Predictions of a model fitted to DFT (not calculations)

ML-r²SCAN run on Lu3Pd on amorphous SiO2 (remark: a learned potential made the glass) finished: W_sep (unrelaxed) = 3.17 J/m²
ML-r²SCAN run on PdPt on amorphous SiO2 (remark: a learned potential made the glass) finished: W_sep (unrelaxed) = 0.39 J/m²
ML-r²SCAN run on Be3Ru on amorphous Al2O3 (remark: a learned potential made the glass) finished: W_sep (unrelaxed) = 2.98 J/m²
ML-r²SCAN run on MoTl deposited on amorphous HfO₂ (remark: a learned potential made the glass) finished: W_sep (unrelaxed) = 0.54 J/m²
ML-r²SCAN run on crystalline WZrN₂ deposited on amorphous ZrO₂, interfacial oxygen 7 nm⁻² (remark: a learned potential made the glass) finished: W_sep (unrelaxed) = 4.32 J/m²
ML-r²SCAN run on Ir₃Cd deposited on amorphous ZrO₂ (remark: a learned potential made the glass) finished: W_sep (unrelaxed) = 1.27 J/m²
ML-r²SCAN run on V3Tc on amorphous SiO2 (remark: a learned potential made the glass) finished: W_sep (unrelaxed) = 2.21 J/m²
ML-r²SCAN run on Lu₃Ca deposited on amorphous HfO₂ (remark: a learned potential made the glass) finished: W_sep (unrelaxed) = 3.67 J/m²